# Machine-learning estimates (not calculations)

[ML-r2SCAN+rVV10 with HSE06 band edges] Al (001)–CaTiO3 (001) (orthorhombic perovskite type) interface: electron Schottky barrier = 0.00 eV